# Values estimated by a neural network for known or invented materials (not calculations)

compound & symmetry & functional & birefringence Δn at 589 nm \\
\hline
Be2ZrO4 & #148 & ML-r²SCAN shifted to the HSE06 gap & 0.031 \\
ZnMn3(P2O7)2 & #14 & ML-r²SCAN+U shifted to the HSE06 gap & 0.0150 \\
CaAgScSe3 & #39 & ML-r²SCAN shifted to the HSE06 gap & 0.210 \\
AgWO4 & #13 & ML-r²SCAN shifted to the HSE06 gap & 1.43 \\
La2Nd10YSc5O27 & P1 & ML-r²SCAN+rVV10 shifted to the HSE06 gap & 0.0239 \\
Cs3CeIn3TcClO10 & #156 & ML-r²SCAN shifted to the HSE06 gap & 0.130 \\
Tb2O(SeO3)2 & P42/ncm & ML-r²SCAN shifted to the HSE06 gap & 0.085 \\
Sn2GeO6 & #21 & ML-r²SCAN shifted to the HSE06 gap & 0.043 \\
C20H18I4Br4O2 & P-1 & ML-r²SCAN+rVV10 shifted to the HSE06 gap & 1.07 \\
Si7Ge8PbO24 & #2 & ML-r²SCAN+U shifted to the HSE06 gap & 0.051 \\
scandium chromite (ScCrO3) & #15 & ML-r²SCAN+U shifted to the HSE06 gap & 0.066 \\
AlSbPb3AuF15 & #81 & ML-r²SCAN+rVV10 shifted to the HSE06 gap & 0.044 \\
CsTlBeBr4 & P21/m & ML-r²SCAN shifted to the HSE06 gap+SOC & 0.042 \\
GeSeS & #156 & ML-r²SCAN+rVV10 shifted to the HSE06 gap & 0.42 \\
Zn8H7ClP2 & #15 & ML-r²SCAN+rVV10 shifted to the HSE06 gap & 0.167 \\
Sr2SnSe4 & #14 & ML-r²SCAN+rVV10 shifted to the HSE06 gap & 0.122 \\